These calculated values have been blurred a little, so none is exact

Formula; Space group; System; Method; Result
4H-SiC; -; complex of S at a site normally held by C and Ti occupying one Si site at nearest-neighbour separation; approximate HSE06; binding energy when E_F lies at the valence band's top 1.19 eV
α-Al2O3; R-3c; nearest-neighbor pair of a silicon atom occupying an aluminum site and substitutional lanthanum on the aluminum sublattice; approximate HSE06; binding energy (positive if they attract) (between neutral defects) 0.19 eV